Output of a DFT surrogate for materials that may not exist (not simulated directly):

| compound | space group | system | functional | remark | result |
|---|---|---|---|---|---|
| Li₃SbO₄ | #13 | N_O center, in the growth that favours it most | ML-r2SCAN with HSE06 band edges | further charges may be stable | formation energy for E_F in the middle of the band gap 2.98 eV |
| NaCs₂As | #194 | Li_Na center, in the growth that favours it most | ML-r2SCAN with HSE06 band edges | further charges may be stable | formation energy for E_F in the middle of the band gap 0.18 eV |
| LiNd(SeO4)2 | P-1 | F on Se's site, in the growth that favours it most | ML-r2SCAN with HSE06 band edges | further charges may be stable | formation energy for E_F in the middle of the band gap 4.79 eV |
| Sn₂P₂Se₆ | #14 | S_Se center, in the growth that favours it most | ML-r2SCAN+rVV10 with HSE06 band edges | further charges may be stable | formation energy for E_F in the middle of the band gap -0.02 eV |
| CuBO₂ | #122 | Mg_Cu center, in the growth that favours it most | ML-r2SCAN with HSE06 band edges | further charges may be stable | formation energy for E_F in the middle of the band gap 1.35 eV |
| SnPrNaSe₃ | #44 | v_Pr center, in the growth that favours it most | ML-r2SCAN+rVV10 with HSE06 band edges | further charges may be stable | formation energy for E_F in the middle of the band gap 0.40 eV |
| TaLaBa₂O₆ | #14 | Y_La center, in the growth that favours it most | ML-r2SCAN with HSE06 band edges | further charges may be stable | formation energy for E_F in the middle of the band gap 0.02 eV |
| Nb2ZnGeSe4 | I-4 | Ge on Zn's site, in the growth that favours it most | ML-r2SCAN with HSE06 band edges | further charges may be stable | formation energy for E_F in the middle of the band gap 0.81 eV |
| CdLi₂TeSe₂As₂ | #5 | Hᵢ center | an ML model of the study of a defect (r2SCAN+rVV10, against HSE06's band edges) | further charges may be stable | formation energy of the defect with the Fermi level at mid-gap, under growth conditions that favour it 1.45 eV |
| La₂O₃ | #206 | F_O center, in the growth that favours it most | ML-r2SCAN with HSE06 band edges | further charges may be stable | formation energy for E_F in the middle of the band gap -1.53 eV |
| WSrN₃ | #14 | v_W center, in the growth that favours it most | ML-r2SCAN with HSE06 band edges | further charges may be stable | formation energy for E_F in the middle of the band gap 4.03 eV |
| YGe₂TaO₈ | #119 | Oᵢ center, in the growth that favours it most | ML-r2SCAN with HSE06 band edges | further charges may be stable | formation energy for E_F in the middle of the band gap 2.92 eV |
| SnLa₂S₅ | #55 | F_S center, in the growth that favours it most | ML-r2SCAN with HSE06 band edges | further charges may be stable | formation energy for E_F in the middle of the band gap 0.09 eV |
| ZnS | #160 | P_S center, in the growth that favours it most | ML-r2SCAN with HSE06 band edges | further charges may be stable | formation energy for E_F in the middle of the band gap 0.55 eV |
| FeSe2 | Pnnm | S on Se's site, in the growth that favours it most | ML-r2SCAN with HSE06 band edges | further charges may be stable | formation energy for E_F in the middle of the band gap 0.20 eV |
| Nd₂Si₂O₇ | #92 | F_O center | an ML model of the study of a defect (r2SCAN, against HSE06's band edges) | further charges may be stable | formation energy of the defect with the Fermi level at mid-gap, under growth conditions that favour it -0.14 eV |
| BiYO₃ | #161 | N_O center, in the growth that favours it most | ML-r2SCAN with HSE06 band edges | further charges may be stable | formation energy for E_F in the middle of the band gap 2.96 eV |
| TaAlO₄ | #109 | Zr_Ta center, in the growth that favours it most | ML-r2SCAN with HSE06 band edges | further charges may be stable | formation energy for E_F in the middle of the band gap 0.45 eV |
| Sn₂BaS₃ | #11 | Liᵢ center | an ML model of the study of a defect (r2SCAN+rVV10, against HSE06's band edges) | further charges may be stable | formation energy of the defect with the Fermi level at mid-gap, under growth conditions that favour it 0.83 eV |
| Cd₂GeSiAs₄ | #82 | O_As center, in the growth that favours it most | ML-r2SCAN+rVV10 with HSE06 band edges | further charges may be stable | formation energy for E_F in the middle of the band gap 2.51 eV |
| CdSb2 | P43212 | Sb vacancy, in the growth that favours it most | ML-r2SCAN with HSE06 band edges | further charges may be stable | formation energy for E_F in the middle of the band gap 1.70 eV |
| HfNb3O6 | R-3 | S on O's site, in the growth that favours it most | ML-r2SCAN with HSE06 band edges | further charges may be stable | formation energy for E_F in the middle of the band gap 1.46 eV |
| Ca₂KRbAs₂ | #99 | Rb_Ca center, in the growth that favours it most | ML-r2SCAN with HSE06 band edges | further charges may be stable | formation energy for E_F in the middle of the band gap 0.76 eV |
| Nb₆Mg₃O₁₁ | #164 | N_O center, in the growth that favours it most | ML-r2SCAN with HSE06 band edges | further charges may be stable | formation energy for E_F in the middle of the band gap 0.65 eV |